Crystal; Space group; Case; Theory; Surface energy σ [J/m2]
RuIr₅(130) slab; Cmmm, no. 65; -; ML-r2SCAN; 3.03
Na₄CaCrO₆(011) slab; Fdd2, no. 43; -; ML-r2SCAN+rVV10; 0.70
Rb₇NaSn₈O₁₂(131) slab; C2/m, no. 12; -; ML-r2SCAN; 0.37
Cu₃Au₄Al(101) slab; I4/mmm, no. 139; -; ML-r2SCAN; 1.21
Ta6ReAu; Pm-3; (111) surface; ML-r2SCAN; 2.95
BaHgGeTe₄(131) slab; Ama2, no. 40; -; ML-r2SCAN+rVV10; 0.40
PtCu3; Cm; (110) surface; ML-r2SCAN; 1.74
Zr₃Ti₄Pd₂O₁₅(112̄0) slab; P31m, no. 157; -; ML-r2SCAN+U+rVV10; 1.35
BaCu2As2; I4/mmm; (103) surface; ML-r2SCAN; 0.48
AlZrTaN₄(001) slab; P4₁22, no. 91; -; ML-r2SCAN; 1.54
CaLaNi(010) slab; Cmcm, no. 63; -; ML-r2SCAN+rVV10; 0.49
La₁₄MgSn(001) slab; P4/mmm, no. 123; -; ML-r2SCAN; 0.73
MgZr3P4; P2/c; (101) surface; ML-r2SCAN+D4; 1.04
Y₅Si₂Sb(213) slab; I4/mcm, no. 140; -; ML-r2SCAN; 1.12
Ru₂P₂Se(010) slab; Cmc2₁, no. 36; -; ML-r2SCAN+rVV10; 1.19
Sr₅La₂O₂(101) slab; Ima2, no. 46; -; ML-r2SCAN+rVV10; 0.52
Mg2RhPtIn2; P42/nnm; (101) surface; ML-r2SCAN; 1.11
Na3La2Sn4; Pnnm; (021) surface; ML-r2SCAN; 0.60
GdSn(211) slab; Pm3̄m, no. 221; -; ML-r2SCAN; 0.80
SiSn₇W₁₆Se₄₂S₆(010) slab; C2, no. 5; -; ML-r2SCAN+rVV10; 0.85
Na₅AuO₄(201̄) slab; C2/m, no. 12; -; ML-r2SCAN; 0.50
GaV₂O₄(110) slab; Fd3̄m, no. 227; -; ML-r2SCAN; 1.73
Ti₇RuO₁₆(101) slab; Immm, no. 71; -; ML-r2SCAN; 1.01
V₄Fe₂N(210) slab; P4̄3m, no. 215; -; ML-r2SCAN; 2.80
Cs₂RbCa₂F₇(110) slab; I4/mmm, no. 139; -; ML-r2SCAN+rVV10; 0.52
HeLu₂Hf₂O₇(100) slab; Fd3̄m, no. 227; -; ML-r2SCAN; 1.26
Al5Ni4B9; R-3; (21-34) surface; ML-r2SCAN; 1.66
Ti₃TaAl₂C₂(101̄0) slab; P3m1, no. 156; -; ML-r2SCAN+rVV10; 2.41
Sr2CaWO6; P21/c; (010) surface; ML-r2SCAN; 1.14
GaSi₂Sb(0001) slab; R3̄m, no. 166; -; ML-r2SCAN+D4; 0.49
SrPd4Zn8; P4/nmm; (001) surface; ML-r2SCAN; 0.94
Sr3YPa4V3CrO24; P-1; (110) surface; ML-r2SCAN; 0.78